Surrogate-model predictions (not simulated directly)

ML-r2SCAN predicts that a crystalline Zr$_3$HfN$_4$ gate electrode on a-SiO$_2$ (remark: a learned potential made the glass) has a work of adhesion W$_{ad}$ for rigid separation of 1.09 J m-2. ML-r²SCAN+rVV10 predicts that the ZnO(10$\bar{1}$0) (wurtzite type)–Ir(001) interface (remark: this method failed a lab check) has a W$_{sep}$ of 2.21 J m-2. an ML model of a dielectric-dependent hybrid+SOC predicts that the LaGa$_{0.5}$Lu$_{0.5}$O$_3$–CaSnO$_3$ heterointerface on a (001) K$_{0.5}$Ag$_{0.5}$Ta$_{0.75}$Sb$_{0.25}$O$_3$ substrate (remark: this method failed a lab check) has a valence band lineup (LaGa$_{0.5}$Lu$_{0.5}$O$_3$ measured from CaSnO$_3$) of 1.11 eV. ML-r²SCAN+rVV10 predicts that CeNa$_2$F$_8$ in C2/m, #12 has a predicted bandgap energy of 2.01 eV. ML-r²SCAN+U+rVV10 gives CoMn2O6 in C2/m (remark: without LO-TO splitting) a highest optical phonon frequency at Γ of 634 cm-1. ML-r2SCAN predicts that Pd$_2$CaSi in Cmcm, #63 has a predicted bandgap energy of 0.00 eV. ML-r²SCAN+D4 gives a (1 0 1) slab of tetragonal CaMnP₂ in P4/nmm, no. 129 a vacuum work function of 4.37 eV. ML-r²SCAN, quasi-harmonic to first order predicts that YGeAsO$_6$ in P312, #149 has a r2SCAN-calculated average linear thermal expansivity at T = 300 K of 4.5 ×10⁻⁶ K⁻¹. ML-r²SCAN+rVV10 predicts that amorphous Se$_{0.65}$Si$_{0.28}$As$_{0.07}$ (remark: a learned potential made the glass) has an elastic modulus (E) of 12.5 GPa. ML-r²SCAN+rVV10 predicts that KCl in Fm-3m has a G of 10.8 GPa. ML-r2SCAN gives a neutral N vacancy in Ti4O3N in Cmcm (N-rich) a formation enthalpy of 3.53 eV. ML-r²SCAN+rVV10 gives Mg$_3$LaSb$_3$ in P6$_3$/mmc, #194 a predicted bandgap energy of 0.74 eV.